- Ba3Te2O6 (R3c): ML-HSE06 formation energy per atom -2.01 eV atom⁻¹
- Cd4AgTeBr2 (P2/m): ML-HSE06 estimated energy band gap 0.00 eV
- H17C16N11O6 (C2/c): ML-r2SCAN+rVV10 rigidity modulus 6.5 GPa
- marcasite-type OsSb2 (010) with a SiO2 (101) (P4_12_12) overlayer: ML-r2SCAN+rVV10 with HSE06 band edges valence band step from OsSb2 to SiO2 -3.50 eV
- Zn3Ag3Sn (P63/m), (10-11) surface: ML-r2SCAN+rVV10 work function 4.38 eV
- BaLa2TeS6O13 (C2/m), (10-1) surface: ML-r2SCAN+rVV10 ionisation energy 5.90 eV
- La7HoZn4Fe8O28 (P-1): ML-r²SCAN m_e* 8.3 m₀
- KCaF3 (Pnma), (101) surface: ML-r2SCAN+D4 ionisation energy 7.03 eV